Compound, Space group, Case, Method, Remark, Result
CsScH2As2O8, P-1, -, ML-HSE06, -, estimated band gap 6.2 eV
stack with a mixed oxide of tin (75%) and gadolinium (25%) between amorphous SiO2 and amorphous HfO2, -, -, ML-r²SCAN, a learned potential made the glass; this method failed a lab check; the HfO2 is largely crystalline, threshold shift -0.12 V
Tb3YCu3IrRh, "P4_2/n, tetragonal", "V_Ir^0 center, Ir-rich", ML-r²SCAN, -, defect formation energy 2.1 eV
Cs3AgF4, "Pmn2_1, orthorhombic", -, ML-r²SCAN, -, hole mass 5 m_e